Within ML-DFT (PBEsol), GaTi2Ta3NO (R-3) is found to have an intrinsic resistivity at 300 K of 70 μΩ cm. Within ML-DFT (r2SCAN), Pt3MgB2 (P6/mmm) is found to have an intrinsic resistivity at 300 K of 24 μΩ cm. Within ML-DFT (PBEsol), TaV4N5 (P42/mnm) is found to have an intrinsic resistivity at 300 K of 35 μΩ cm. Tb3Cu2Ge4 (C2/m) was studied in ML-DFT (r2SCAN), where its intrinsic resistivity at 300 K equals 40 μΩ cm. Pt2SrGe2 (I4/mmm) was studied in ML-DFT (r2SCAN), where its intrinsic resistivity at 300 K equals 39 μΩ cm. LaCu2 (P6/mmm) was studied in ML-DFT (r2SCAN), where its intrinsic resistivity at 300 K equals 25 μΩ cm. Within ML-DFT (r2SCAN), Na3Ga4Bi4 (Immm) is found to have an intrinsic resistivity at 300 K of 70 μΩ cm. Within ML-DFT (r2SCAN), Hf4Be9C3 (R-3m) is found to have an intrinsic resistivity at 300 K of 20 μΩ cm. PdSc (Pm-3m) was studied in ML-DFT (r2SCAN), where its intrinsic resistivity at 300 K equals 11 μΩ cm. Within ML-DFT (r2SCAN), Hg12Pr3Ca4S (Cmcm) is found to have an intrinsic resistivity at 300 K of 84 μΩ cm. AlNbZr (Pmm2) was studied in ML-DFT (r2SCAN), where its intrinsic resistivity at 300 K equals 54 μΩ cm. Fe3Ga2ZnDy2C5 (Amm2) was studied in ML-DFT (r2SCAN), where its intrinsic resistivity at 300 K equals 71 μΩ cm. Within ML-DFT (r2SCAN), Hf5Ag3Sn (Pnnm) is found to have an intrinsic resistivity at 300 K of 73 μΩ cm. Within ML-DFT (PBEsol), Sc5Co4Si10 (P4/mbm) is found to have an intrinsic resistivity at 300 K of 68 μΩ cm. Within ML-DFT (PBEsol), K8SiB7N4 (R-3m) is found to have an intrinsic resistivity at 300 K of 26 μΩ cm. ordered W0.5Mo0.5TeS (P-6m2) was studied in ML-DFT (r2SCAN), where its intrinsic resistivity at 300 K equals 69 μΩ cm. AuCaSi (Cmmm) was studied in ML-DFT (r2SCAN), where its intrinsic resistivity at 300 K equals 26 μΩ cm. Bi2PtPd2Sb (P63/mmc) was studied in ML-DFT (r2SCAN), where its intrinsic resistivity at 300 K equals 24 μΩ cm. Rh7As3 (R-3) was studied in ML-DFT (PBEsol), where its intrinsic resistivity at 300 K equals 83 μΩ cm. Within ML-DFT (PBEsol), La3Si (Cmcm) is found to have an intrinsic resistivity at 300 K of 191 μΩ cm. Zn4Zr5 (P63/mcm) was studied in ML-PBEsol + spin-orbit coupling, where its intrinsic resistivity at 300 K equals 138 μΩ cm. Co2MnAs (Fm-3m) was studied in ML-DFT (r2SCAN), where its intrinsic resistivity at 300 K equals 14 μΩ cm. ReTi2Np4C7 (P63/mmc) was studied in ML-DFT (r2SCAN), where its intrinsic resistivity at 300 K equals 125 μΩ cm. Within ML-PBEsol + spin-orbit coupling, NiCo2Se4 (P42mc) is found to have an intrinsic resistivity at 300 K of 48 μΩ cm. Ta5Hf5Se8 (I4/m) was studied in ML-DFT (r2SCAN), where its intrinsic resistivity at 300 K equals 73 μΩ cm. Y2Ge3 (P4/mbm) was studied in ML-DFT (PBEsol), where its intrinsic resistivity at 300 K equals 61 μΩ cm. RhSmB2 (Cmcm) was studied in ML-DFT (r2SCAN), where its intrinsic resistivity at 300 K equals 40 μΩ cm. Within ML-DFT (r2SCAN), AlIn2CuBa (P-3m1) is found to have an intrinsic resistivity at 300 K of 22 μΩ cm. Lu3Si4Ge (Cmcm) was studied in ML-DFT (r2SCAN), where its intrinsic resistivity at 300 K equals 26 μΩ cm. Au3PdAgGa3 (Pnnm) was studied in ML-DFT (PBEsol), where its intrinsic resistivity at 300 K equals 15 μΩ cm. Within ML-DFT (PBEsol), NiAgIn4 (P4/mmm) is found to have an intrinsic resistivity at 300 K of 7 μΩ cm. Zn2Rh4Ta (Cmmm) was studied in ML-DFT (r2SCAN), where its intrinsic resistivity at 300 K equals 18 μΩ cm.